Surrogate-model predictions

Q: What does estimated r2SCAN+rVV10 give for CoGe2 (110) grown on Ti2O (01-11)?
A: The work of separation is 3.45 J/m^2.

Q: What does estimated r2SCAN+rVV10 give for P6/mmm ZrB2(10-11) on Pm-3m YMg(110)?
A: The work of separation is 2.6 J/m^2.

Task: estimate the estimated r2SCAN+rVV10 result for cubic ZnS (100) grown on SrH2 (100).
Answer: work of separation 1.26 J/m^2

Q: What does estimated r2SCAN+rVV10 give for Pt (100) grown on Pr2O2Se (01-11) (remark: this method failed a lab check: work of separation)?
A: The work of separation is 1.93 J/m^2.

Q: What does estimated r2SCAN+rVV10 give for Ru (0001) grown on CoSi (111)?
A: The work of separation is 4.37 J/m^2.

Q: What does estimated r2SCAN+rVV10 give for P63/mmc WB2(0001) on Fd-3m Ge(111) (remark: this method failed a lab check: work of separation)?
A: The work of separation is 3.27 J/m^2.

Task: estimate the estimated r2SCAN+rVV10 result for Zn (0001) deposited on Ta-ended Ta2N (0001) (remark: this method has passed no lab check, and failed one on pairs that react).
Answer: work of separation 3.44 J/m^2

Task: estimate the estimated r2SCAN+rVV10 result for NiAl (110) grown on ScB2 (0001).
Answer: work of separation 4.14 J/m^2

Q: What does estimated r2SCAN+rVV10 give for Pbcn V2C(110) on R-3c ScBO3(10-14) (remark: this method failed a lab check: work of separation)?
A: The work of separation is 2.14 J/m^2.

Q: What does estimated r2SCAN+rVV10 give for Pnnm CuSe2(001) on I4/mcm Co2B(101)?
A: The work of separation is 2.49 J/m^2.

Task: estimate the estimated r2SCAN+rVV10 result for BaAg5 (11-21) grown on InTe (110).
Answer: work of separation 1.25 J/m^2

Task: estimate the estimated r2SCAN+rVV10 result for Al (111) deposited on NbN (110) (remark: this method has passed no lab check, and failed one on pairs that react).
Answer: work of separation 3.2 J/m^2

Task: estimate the estimated r2SCAN+rVV10 result for TaNi2 (112) grown on FeRh (110).
Answer: work of separation 4.07 J/m^2

Task: estimate the estimated r2SCAN+rVV10 result for ZrCoBi (100) grown on SrTiO3 (100).
Answer: work of separation 1.88 J/m^2

Task: estimate the estimated r2SCAN+rVV10 result for TaS2 (0001) grown on Pt3Si (11-1).
Answer: work of separation 1.68 J/m^2

Q: What does estimated r2SCAN+rVV10 give for Ti3SiC2 (0001) grown on NbAs (101)?
A: The work of separation is 3.71 J/m^2.